Machine-learning estimates, not calculations

* 4H-CSi, substitutional Ti impurity at the Si site neighboring a substitutional Nb impurity at the Si site: ML-HSE06 hybrid DFT complex binding energy for n-type limit, E_F = E_c (positive if bound) 0.2 eV
* GaN, substitutional Mn impurity at the Ga site neighboring a substitutional Mn impurity at the Ga site: estimated HSE06 hybrid DFT complex binding energy for neutral defects (positive if bound) 0.56 eV
* monoclinic HfO2 (P21/c), Ba on Hf's site next to P on Hf's site: ML-estimated HSE06 hybrid DFT complex binding energy for Ba_Hf^2- + P_Hf^3- ⇌ (Ba_Hf-P_Hf)^5- (positive if bound) -0.41 eV
* h-BN (P63/mmc), Se on N's site next to Ti on B's site: estimated HSE06 hybrid DFT complex binding energy for Se_N^+ + Ti_B^- ⇌ (Se_N-Ti_B)^0 (positive if bound) 2.4 eV
* α-quartz SiO2 (P3221), Ga on Si's site next to Se on O's site: ML-HSE06 hybrid DFT complex binding energy for Ga_Si^- + Se_O^0 ⇌ (Ga_Si-Se_O)^- (positive if bound) 0.52 eV
* β-Ga2O3 (C2/m), Cl interstitial defect neighboring a substitutional Ti impurity at the Ga site: estimated HSE06 hybrid DFT complex binding energy for Ti_Ga^+ + Cl_i^0 ⇌ (Ti_Ga-Cl_i)^+ (positive if bound) 0.26 eV